# Predictions of a model fitted to DFT (not first-principles results)

When Ga and Y on each other's sites in yttrium gallium oxide (Y5Ga2O12) (space group C2) (charge: 0) is calculated with ML-r2SCAN+U, the defect formation energy E_form of a closely spaced antisite pair is 1.6 eV.
We ran ML-DFT (r2SCAN) on glassy Bi0.52As0.04Te0.09Se0.35 (remark: a learned potential made the glass) and found that its static k value is 35.
We ran ML-r2SCAN+rVV10 with HSE06 band edges on rock-salt NiO(100)/monoclinic Ag2SiS3(001) and found that its valence-band edge of NiO above that of Ag2SiS3 is 0.0 eV.
We ran ML-r2SCAN+rVV10 on the (10-14) surface plane of bismuth gallium fluoride (BiGaF6) (space group R-3) and found that its surface formation energy is 0.5 J/m2.
We ran ML-r2SCAN+rVV10 on the Va(Mg)^{0} defect in Mg3Al6Si2As14Se19 (space group Imm2) (in the magnesium-rich limit) and found that its ΔE_f is 3.6 eV.
We ran ML-r2SCAN with HSE06's shift on glassy Zn0.62Ge0.18B0.12Al0.08O1.28 (remark: a learned potential made the glass; this method failed a lab check) and found that its predicted optical band gap (Tauc) is 3.2 eV.
We ran ML-DFT (r2SCAN) on rubidium silicide (RbSi) (space group I4_1/acd) and found that its enthalpy of formation is -0.1 eV atom⁻¹.
We ran ML-r2SCAN+rVV10 on glassy Al0.42Sn0.32In0.26O1.66 (remark: a learned potential made the glass) and found that its formation energy is -2.3 eV atom⁻¹.